ML-DFT (r2SCAN) gives Ag3Ca2GaGe4 (space group Cm, #8) a Drude plasma energy ħΩ_p of 4.02 eV.
ML-r²SCAN and r²SCAN+rVV10 gives F6GeKTl (space group P312, #149) an ε(0) of 7.9.
ML-DFT (r2SCAN) gives Tb and Te on each other's sites in Tb3Te4 (space group Pbam) (charge: 0) an energy cost of swapping two nearby atoms of 5.82 eV.
ML-DFT-PBEsol gives K3O7Si2Tm (space group P3m1, #156) an E_f of -2.77 eV per atom.
ML-r²SCAN+rVV10 predicts that WSi2N4 monolayer contacted by NbSe2 has an unrelaxed separation energy per unit area of 0.31 J/m².
ML-r²SCAN+rVV10 predicts that AcCoBi2 (space group I4/mmm) has a shear modulus of elasticity of 31.6 GPa.
ML-DFT (r2SCAN) gives amorphous SiO2/HfO2 with a mixed-oxide dipole layer (75% Al, 25% Ag) (remark: a learned potential made the glass; this method failed a lab check; the HfO2 is largely crystalline) a threshold voltage shift of -0.351 V.
ML-hybrid DFT (HSE06) gives amorphous As16Ga11Te73 (remark: a learned potential made the glass) an estimated band gap excluding tail states of 1.26 eV.
ML-DD-RSH-CAM gives Ba on Cs's site in CsRbSeS (space group P3m1) (remark: further charges may be stable) a trap level E_t − E_v (+/0) of 3.23 eV.
ML-r²SCAN+rVV10 gives ZnGa4As2S4 (space group P42/mmc) an incompressibility of 60 GPa.
ML-DFT (r2SCAN) predicts that IrMn16Ni3Pt9Rh3 (space group R3m, #160) has an E_f of -0.53 eV per atom.
ML-DFT (r2SCAN) gives Zr3In on amorphous Al2O3 (remark: a learned potential made the glass) an unrelaxed interfacial separation energy per unit area of 2.08 J/m².